# Surrogate-model predictions for possibly hypothetical materials (not first-principles results)

compound, functional, remark, result
junction between InGaAs (In content 87.5%) and In₀.₅₆₂₅Al₀.₄₃₇₅As₀.₁₂₅P₀.₈₇₅ on a (110) InP substrate, ML-HSE06+SOC, this method failed a lab check, valence-band offset (In₀.₈₇₅Ga₀.₁₂₅As minus In₀.₅₆₂₅Al₀.₄₃₇₅As₀.₁₂₅P₀.₈₇₅) 0.63 eV
In0.5625Al0.4375P/In0.125Ga0.875Sb on InP(001), ML-HSE06+SOC, this method failed a lab check, valence-band offset (In₀.₅₆₂₅Al₀.₄₃₇₅P minus In₀.₁₂₅Ga₀.₈₇₅Sb) -1.41 eV
junction between In₀.₃₁₂₅Ga₀.₆₈₇₅As₀.₈₇₅P₀.₁₂₅ and MgSeTe (Te content 25%) on a (001) ZnTe substrate, ML-HSE06+SOC, this method failed a lab check, valence-band offset (In₀.₃₁₂₅Ga₀.₆₈₇₅As₀.₈₇₅P₀.₁₂₅ minus MgSe₀.₇₅Te₀.₂₅) 1.33 eV
Ge0.875Sn0.125/In0.5Ga0.5As0.0625P0.9375 on Ge0.9375Sn0.0625(001), ML-HSE06+SOC, this method failed a lab check, valence-band offset (Ge₀.₈₇₅Sn₀.₁₂₅ minus In₀.₅Ga₀.₅As₀.₀₆₂₅P₀.₉₃₇₅) 1.04 eV
junction between CdS₀.₁₂₅Se₀.₅₆₂₅Te₀.₃₁₂₅ and Hg₀.₂₅Zn₀.₇₅S₀.₀₆₂₅Se₀.₀₆₂₅Te₀.₈₇₅ on a (001) In₀.₇₅Al₀.₂₅As substrate, ML-HSE06+SOC, this method failed a lab check, valence-band offset (CdS₀.₁₂₅Se₀.₅₆₂₅Te₀.₃₁₂₅ minus Hg₀.₂₅Zn₀.₇₅S₀.₀₆₂₅Se₀.₀₆₂₅Te₀.₈₇₅) -0.47 eV
junction between GaAsP (P content 25%) and AlGaAs (Al content 93.75%) on a (001) GaAs substrate, ML-HSE06+SOC, this method failed a lab check, valence-band offset (GaAs₀.₇₅P₀.₂₅ minus Al₀.₉₃₇₅Ga₀.₀₆₂₅As) 0.48 eV
In0.125Al0.875As/In0.0625Ga0.9375As0.875P0.125 on GaAs(110), ML-HSE06+SOC, this method failed a lab check, valence-band offset (In₀.₁₂₅Al₀.₈₇₅As minus In₀.₀₆₂₅Ga₀.₉₃₇₅As₀.₈₇₅P₀.₁₂₅) -0.38 eV
junction between GaP and InAlP (In content 6.25%) on a (110) GaAs substrate, ML-HSE06+SOC, this method failed a lab check, valence-band offset (GaP minus In₀.₀₆₂₅Al₀.₉₃₇₅P) 0.55 eV
junction between Al₀.₁₈₇₅Ga₀.₈₁₂₅P₀.₅Sb₀.₅ and MgS on a (001) AlP substrate, ML-HSE06+SOC, this method failed a lab check, valence-band offset (Al₀.₁₈₇₅Ga₀.₈₁₂₅P₀.₅Sb₀.₅ minus MgS) 2.54 eV
junction between InP and Al₀.₃₇₅Ga₀.₆₂₅As₀.₅₆₂₅Sb₀.₄₃₇₅ on a (001) InP substrate, ML-HSE06+SOC, this method failed a lab check, valence-band offset (InP minus Al₀.₃₇₅Ga₀.₆₂₅As₀.₅₆₂₅Sb₀.₄₃₇₅) -0.64 eV
junction between ZnSTe (Te content 50%) and Al₀.₅Ga₀.₅As₀.₈₁₂₅P₀.₁₈₇₅ on a (001) GaAs substrate, ML-HSE06+SOC, this method failed a lab check, valence-band offset (ZnS₀.₅Te₀.₅ minus Al₀.₅Ga₀.₅As₀.₈₁₂₅P₀.₁₈₇₅) -0.09 eV
junction between In₀.₅Ga₀.₅As₀.₉₃₇₅Sb₀.₀₆₂₅ and GaAs on a (001) InP substrate, ML-HSE06+SOC, this method failed a lab check, valence-band offset (In₀.₅Ga₀.₅As₀.₉₃₇₅Sb₀.₀₆₂₅ minus GaAs) -0.08 eV